compound & space group & case & theory & formation energy of a pair of neighbouring anti-site defects [eV] \\
\hline
F₇In₂Tl & C2/m & In_Tl + Tl_In antisite pair, charge: 0 & ML-r2SCAN+rVV10 & 2.65 \\
Ge₂MnV₄ & R3m & V–Ge antisite pair, charge: 0 & ML-DFT (r2SCAN) & 1.17 \\
Ga₅Ni₆Zn & P6̄m2 & Zn_Ni + Ni_Zn antisite pair, charge: 0 & ML-DFT (r2SCAN) & 0.48 \\
Bi₃CoS₆ & P6₃22 & Co_Bi + Bi_Co antisite pair, charge: 0 & ML-DFT (r2SCAN) & 1.85 \\
NiSb₂Zr₆ & P6̄2m & Ni_Sb + Sb_Ni antisite pair, charge: 0 & ML-DFT (r2SCAN) & 1.99 \\
GePd₈RuTi₆Zr & P4mm & Ge_Zr + Zr_Ge antisite pair, charge: 0 & ML-DFT (r2SCAN) & 0.67 \\
As₇La₈P & F4̄3m & As_P + P_As antisite pair, charge: 0 & ML-r2SCAN+rVV10 & -0.12 \\
Al₃GaRh₆Sr & P6̄m2 & Ga_Al + Al_Ga antisite pair, charge: 0 & ML-DFT (r2SCAN) & 0.12 \\
Sr2ScCoSbAs4 & F-43m & Sb and Sc on each other's sites, charge: 0 & ML-DFT (r2SCAN) & 1.07 \\
Cs₃Ni₂Se₄ & P2₁/m & Cs_Se + Se_Cs antisite pair, charge: 0 & ML-r2SCAN+rVV10 & 3.17 \\
Na2Ba2UO2Se4 & P-1 & Ba and Na on each other's sites, charge: 0 & ML-DFT (r2SCAN) & 0.80 \\
As₃Cs₄ & C2/m & As_Cs + Cs_As antisite pair, charge: 0 & ML-DFT (r2SCAN) & 2.52 \\
Y3BiO3 & C2/m & Bi and Y on each other's sites, charge: 0 & ML-DFT (r2SCAN) & 6.11 \\
Li₅Sn₂ & R3̄m & Li_Sn + Sn_Li antisite pair, charge: 0 & ML-DFT (r2SCAN) & 1.22 \\
Ba₄Lu₂S₅Te₂ & P4/mbm & Ba_Lu + Lu_Ba antisite pair, charge: 0 & ML-r2SCAN+rVV10 & 2.50 \\
Th3IrH4O4 & Amm2 & Ir and Th on each other's sites, charge: 0 & ML-DFT (r2SCAN) & 6.49 \\
Bi3ScTe6 & R-3 & Bi and Sc on each other's sites, charge: 0 & ML-r2SCAN+rVV10 & 0.15 \\
Nb3Al4Cr4Mo2C5 & P4mm & Al and Nb on each other's sites, charge: 0 & ML-DFT (r2SCAN) & 1.19 \\
Ba₃Hf₂O₇ & I4/mmm & Ba_Hf + Hf_Ba antisite pair, charge: 0 & ML-DFT (r2SCAN) & 6.18 \\
Ga4SeS3 & P63/mmc & Ga and Se on each other's sites, charge: 0 & ML-DFT (r2SCAN) & 3.61 \\
rhombohedral Y$_3$Mn$_2$Sb$_3$O$_{14}$ & R$\bar{3}$m & Y/Mn site exchange, charge: 0 & ML-r2SCAN+U & 0.62 \\
CaSc4O7 & C2/c & Ca and Sc on each other's sites, charge: 0 & ML-DFT (r2SCAN) & 1.24 \\
MnN₂Ti & P4/mmm & Ti_Mn + Mn_Ti antisite pair, charge: 0 & ML-DFT (r2SCAN) & -0.06 \\
Cu₃KSe₅Tm₂ & Cmcm & Se_K + K_Se antisite pair, charge: 0 & ML-DFT (r2SCAN) & 3.56 \\
Ge₁₂OPt₄ & Im3̄ & Ge_Pt + Pt_Ge antisite pair, charge: 0 & ML-DFT (r2SCAN) & 1.47 \\
ScSiY & I4/mmm & Y_Sc + Sc_Y antisite pair, charge: 0 & ML-DFT (r2SCAN) & 0.77 \\
OSi₂V₂ & Cm & V–O antisite pair, charge: 0 & ML-DFT (r2SCAN) & 4.38 \\
Al₉CaCr₂ & P6/mmm & Al_Cr + Cr_Al antisite pair, charge: 0 & ML-DFT (r2SCAN) & 1.38 \\
Ba₂O₅Si & Fddd & Si_Ba + Ba_Si antisite pair, charge: 0 & ML-r2SCAN+U & 6.68 \\
Ca₃Ge₄Ta₂ & C2/m & Ta_Ge + Ge_Ta antisite pair, charge: 0 & ML-DFT (r2SCAN) & 2.81 \\
Bi2MoO6 & Aea2 & Bi and Mo on each other's sites, charge: 0 & ML-DFT (r2SCAN) & 2.04 \\
HfSc₂Zr & P4mm & Hf_Zr + Zr_Hf antisite pair, charge: 0 & ML-DFT (r2SCAN) & -0.11 \\